Values estimated by a neural network for known or invented materials:

ML-r2SCAN run on amorphous HfO2 with a crystalline Ni3Al overlayer, interfacial oxygen 2 nm⁻² (remark: a learned potential made the glass) finished: work of separation with slabs frozen at the interface geometry = 2.50 J m-2
an ML model of a learned potential run on a-Si0.67Ta0.24Y0.09O1.836N0.16 finished: volumetric mass density = 3.78 g/cc
ML-r2SCANh run on ZnSiN2 (Pca21) finished: high-frequency dielectric constant ε_∞ = 4.63
ML-r2SCAN run on Ga impurity in Al at T = 550 K finished: grain boundary segregation free energy = -0.23 eV
ML-r2SCAN+rVV10 run on a-B57Si34O9 (mass density 3.189 g cm⁻³) (remark: a learned potential made the glass) finished: formation energy per atom (E_form) = 0.07 eV atom⁻¹
ML-HSE06 run on LaCl3 (P63/m), interstitial La (remark: further charges may be stable) finished: acceptor ionization energy (0/−) = 5.92 eV
ML-r2SCAN with HSE06 band edges run on orthorhombic scandium(III) molybdate, Va(O), in the growth that favours it most (remark: further charges may be stable) finished: E_form (E_F at midgap) = 0.69 eV
ML-r2SCAN run on Tl2Mg3PdO8 (R-3m, no. 166) finished: electron effective mass = 0.43 m_0